Rough figures, taken from calculations and perturbed at random

approximate HSE06 predicts that a complex of an O_C substitution and a C vacancy in 3C-SiC (F-43m) has a transition level above valence band (+4/+3) of 0.15 eV.
approximate HSE06 predicts that a complex of a C_O substitution and a vacant O site in cubic In2O3 (remark: the host may rearrange around C_O–v_O(+4)) has a binding energy (attraction positive) for C_O(+2) + v_O(+2) → C_O–v_O(+4) of -0.22 eV.
approximate HSE06 predicts that the first-neighbour pair formed by a vacant Mo site and Nb on the Mo sublattice in molybdenite (MoS2) (P63/mmc) has a charge-neutral pair binding energy of 0.28 eV.
approximate HSE06 predicts that N at a site normally held by O paired with one C atom in place of a host N atom at nearest-neighbour distance in orthorhombic Si2N2O has a +1/0 level relative to the VBM of 0.95 eV.
approximate HSE06 predicts that an empty Al lattice site next to a single Ca atom replacing Al in wurtzite AlN (remark: Ca_Al–v_Al(+1) can rearrange into a lower defect; the host may rearrange around Ca_Al–v_Al(+1); Ca_Al–v_Al can rearrange into a lower defect; v_Al can rearrange into a lower defect) has a binding energy of the +1 complex of 1.63 eV.
approximate HSE06 predicts that a vacancy of Si next to interstitial H in α-quartz SiO2 (remark: v_Si–H_i(-1) may not be converged) has a position of the 0/-1 level above the VBM of 3.52 eV.
approximate HSE06 gives a Zr_Y substitution beside a Ca_Y substitution in C-type Y2O3 a -1/-2 thermodynamic level (from VBM) of 5.72 eV.
approximate HSE06 gives N on O's site next to a vacancy of O in Cu2O (Pn-3m) a binding energy with the Fermi level at the conduction band's bottom of 0.29 eV.
approximate HSE06 gives an empty O lattice site as a nearest neighbour of N on the O sublattice in monoclinic HfO2 (remark: N_O–v_O(+6) may not be converged) a fixed-charge binding energy (q = +6) of -0.7 eV.
approximate HSE06 predicts that the nearest-neighbour pair of a single Ga vacancy and Ca substituting for Ga in β-Ga2O3 (C2/m) (remark: Ca_Ga–v_Ga(-3) may not be converged; Ca_Ga–v_Ga can rearrange into a lower defect) has a -1/-3 thermodynamic level (from VBM) of 2.26 eV.
approximate HSE06 gives a V_Si vacancy in zircon, ZrSiO4 (remark: the host may rearrange around v_Si(-1); v_Si can rearrange into a lower defect) a transition level above valence band (-1/-4) of 3.17 eV.
approximate HSE06 predicts that the C-on-O substitution and C at a site normally held by O on neighbouring sites in monoclinic ZrO2 (P21/c) (remark: C_O–C_O(+8) has rearranged away from the named sites; C_O–C_O(+8) may not be converged; C_O–C_O(+6) may not be converged; a level of C_O–C_O may be missing) has a E(+8/+6) − E_VBM of 0.68 eV.
approximate HSE06 predicts that the C_B-S_N complex in BN (F-43m) (remark: C_B–S_N(0) can rearrange into a lower defect; C_B–S_N can rearrange into a lower defect) has a binding energy (positive if they attract) (C_B(-1) + S_N(+1) → C_B–S_N(0)) of 1.72 eV.
approximate r2SCAN predicts that Cl(i) carrying total charge -1 in Al2O3 (corundum) (remark: In r2SCAN a form with the displaced host atom further from the guest, or the host further rearranged, lies up to 0.2 eV below the lowest compact form; The r2SCAN search in 270 sites also met a path whose top is at only about 0.8 eV) has a long-range migration barrier (in all three dimensions) of 1.17 eV.
approximate HSE06 predicts that the La_Hf-Si_Hf pair in hafnon, HfSiO4 has a neutral-state association energy of 0.6 eV.
approximate HSE06 gives an extra, interstitial F atom beside Ge at a Si site in diamond cubic Si a binding energy evaluated at mid-gap of -0.24 eV.